Estimated by a model fitted to DFT

{"formula": "2H-molybdenum disulfide", "sg": "P6_3/mmc, No. 194", "case": "Fe–Mg complex (Fe_i–Mg_Mo)", "xc": "ML-HSE06", "remark": "shallow levels aren't counted", "acceptor level (0/−) above Ev [eV]": 0.32}
{"formula": "ferroelectric orthorhombic hafnium oxide", "case": "Be–vacancy complex (Be_i–V_O)", "xc": "ML-estimated HSE06", "remark": "shallow levels aren't counted", "transition level (4+/2+) above Ev [eV]": 2.95}
{"formula": "beta-silicon nitride", "case": "vacancy–Zn complex (V_N–Zn_Si)", "xc": "surrogate HSE06", "remark": "shallow levels aren't counted", "double acceptor level (−/2−) above Ev [eV]": 4.47}
{"formula": "rhombohedral lanthanum aluminate", "case": "Mn–Fe complex (Mn_La–Fe_La)", "xc": "ML-estimated HSE06", "association energy (positive means attraction) for neutral defects [eV]": 0.34}
{"formula": "cubic indium oxide", "case": "C–Ca complex (C_i–Ca_In)", "xc": "ML-estimated HSE06", "remark": "shallow levels aren't counted", "transition level (3+/+) above Ev [eV]": 2.36}
{"formula": "strontium titanate", "sg": "I4/mcm, No. 140", "case": "F_i diffusion, tetragonal, q = -1", "xc": "estimated r2SCAN", "migration barrier [eV]": 1.05}
{"formula": "silicon", "case": "Mn–P complex (Mn_i–P_Si)", "xc": "estimated HSE06", "association energy (positive means attraction) for neutral defects [eV]": 0.38}
{"formula": "tin dioxide", "sg": "P4_2/mnm, No. 136", "case": "W_i diffusion, rutile, q = +1", "xc": "ML-predicted r2SCAN", "migration barrier [eV]": 1.11}